Surrogate-model predictions

Crystal & Symmetry & Case & Functional & Remark & CBM-referenced depth of ε(-2/-3) [eV] \\
\hline
polar orthorhombic HfO2 & Pca21 & Be-on-Hf substitution adjacent to N on the O sublattice & surrogate HSE06 & shallow levels aren't counted & 3.32 \\